Estimates from a network trained on simulations for possibly hypothetical materials:

We ran ML-r²SCAN+rVV10 on the CaO$_{2}$(001)/Sb$_{2}$S$_{3}$(100) interface (remark: this method failed a lab check) and found that its W$_{sep}$ is 0.31 J/m².
We ran ML-r²SCAN+rVV10 on KWN$_{2}$ (space group I$\bar{4}$2d) and found that its estimated bandgap is 0.00 eV.
We ran ML-DFT (r2SCAN) on Y$_{4}$In$_{4}$O$_{11}$ (space group P1) and found that its high-frequency dielectric constant is 5.04.
We ran ML-DFT (r2SCAN) on La4CS3 (space group P2/c) and found that its unscreened plasma frequency is 3.44 eV.
When NiZrSnO$_{6}$ (space group P$\bar{1}$) is calculated with ML-r²SCAN+U (remark: without LO-TO splitting), the highest optical phonon frequency at Γ is 759 cm-1.
We ran ML-r²SCAN+rVV10 on Ba$_{6}$Mg$_{2}$Ge$_{2}$SeO$_{3}$ (space group C2/m) and found that its average electron effective mass is 0.51 mₑ.
When Ni$_{3}$Ta/amorphous HfO$_{2}$ is calculated with ML-DFT (r2SCAN) (remark: a learned potential made the glass; this method failed a lab check), the effective work function is 4.10 eV.
We ran ML-r²SCAN+rVV10 on a TaC(100) contact to ML PtS$_{2}$ and found that its rigid work of separation is 1.27 J/m².
We ran ML-r²SCAN and r²SCAN+rVV10 on NaErI4 (space group P-6c2) and found that its static dielectric constant is 6.7.
When the (0001) facet of YSiS (space group P31m) is calculated with an ML model of the study of adsorption in HSE06 (starting from r²SCAN's structures), the HSE06 adsorption energy of CH$_{3}$ is 1.01 eV.
We ran ML-HSE06+SOC on Ge/AlAs0.6875P0.1875Sb0.125 on InP(001) (remark: this method failed a lab check) and found that its valence band offset E$_{v}$(first layer) − E$_{v}$(second layer) is 0.99 eV.
We ran ML-DD-RSH-CAM on Al$_{Si}$ in Si$_{3}$P$_{4}$ (space group P$\bar{4}$3m) (remark: further charges may be stable) and found that its (0/−) charge transition level above the VBM is 0.10 eV.
When Rb2CaBeCl6 (space group P-62m) is calculated with ML-DFT (r2SCAN), the high-frequency dielectric constant ε$_{∞}$ (r2SCAN) is 2.52.
When the junction between Al$_{0.1875}$Ga$_{0.8125}$N and In$_{0.3125}$Al$_{0.3125}$Ga$_{0.375}$N grown on Al$_{0.375}$Ga$_{0.625}$N(10$\bar{1}$0) is calculated with ML-HSE06+SOC (remark: this method failed a lab check), the conduction band offset E$_{c}$(second layer) − E$_{c}$(first layer) is -0.68 eV.
We ran ML-r²SCAN+rVV10 on K$_{5}$AuCl$_{4}$ (space group I4/mmm) and found that its hole effective mass is 1.05 mₑ.
When melt-quenched amorphous Ta$_{22.1}$Al$_{6.5}$B$_{2.5}$O$_{68.8}$ is calculated with ML-DFT (r2SCAN) (remark: a learned potential made the glass), the ε$_{s}$ is 14.1.
When Zn$_{4}$Fe$_{21}$Co$_{3}$W$_{4}$ (space group Cmmm) is calculated with ML-DFT (r2SCAN), the incompressibility is 177 GPa.
We ran ML-DD-RSH-CAM on Li$_{Zn}$ in ZnAl$_{10}$O$_{16}$ (space group R3m) (remark: further charges may be stable) and found that its (0/−) charge transition level above the VBM is 2.33 eV.
We ran ML-r²SCAN and r²SCAN+rVV10 on HgZn$_{2}$S$_{3}$ (space group Cc) and found that its static dielectric constant is 11.5.
We ran ML-r²SCAN with hybrid band edges on amorphous Ta0.8Ti0.2O1.46N0.63 on Si (remark: a learned potential made the glass; this method failed a lab check) and found that its conduction-band offset ΔE$_{c}$ (insulator relative to the semiconductor) is 0.12 eV.
We ran ML-DFT (r2SCAN) on TbCuZn2 (space group R-3m) and found that its incompressibility is 89 GPa.
When CaGd$_{4}$O$_{7}$ (space group P$\bar{1}$) is calculated with ML-DFT (r2SCAN), the hole effective mass is 5.4 mₑ.
We ran ML-DFT (r2SCAN) on PdPtZn$_{6}$ (space group Pmmm) and found that its unscreened plasma frequency is 7.39 eV.
When MgTi$_{2}$O$_{5}$ (space group C2/c) is calculated with ML-hybrid DFT (HSE06), the high-frequency dielectric constant is 4.70.
We ran ML-hybrid DFT (HSE06) on Cu$_{4}$Al$_{4}$SbSe$_{7}$ (space group P2) and found that its high-frequency dielectric constant is 7.21.
We ran ML-DFT (r2SCAN) on the (100) facet of Bi$_{3}$SbPt$_{4}$ (space group Pmmn) and found that its surface energy is 0.61 J/m².
We ran ML-r²SCAN+rVV10 with HSE06 band edges on an Ag(111) contact to ML ZrSe$_{3}$ (remark: this method failed a lab check) and found that its barrier height Φ$_{Bn}$ is 0.32 eV.
When amorphous Si66La34 oxide is calculated with ML-DFT (r2SCAN) (remark: a learned potential made the glass), the formation energy per atom is -3.21 eV per atom.
We ran ML-r²SCAN+rVV10 on the (010) facet of GeSb$_{2}$Se$_{6}$ (space group P1) and found that its IP is 5.64 eV.
We ran ML-DFT (r2SCAN) on Sr2CaNbPd2 (space group P-3m1) and found that its unscreened plasma frequency is 2.72 eV.
When Zn and Ni on each other's sites in Ni2Zn3 (space group P-3m1) (charge: 0) is calculated with ML-DFT (r2SCAN), the close anti-site pair energy is 0.61 eV.
When SrMgCo$_{2}$F$_{8}$ (space group P2/m) is calculated with ML-r²SCAN+U and HSE06, the static dielectric constant is 7.6.